These calculated values have been blurred a little, so none is exact

## 3C-SiC (space group F-43m), vacant Si site beside B at a C site
approximate HSE06 results
remark: B_C–v_Si(-1) can rearrange into a lower defect; v_Si can rearrange into a lower defect
binding energy for E_F pinned at the conduction band's bottom: 0.47 eV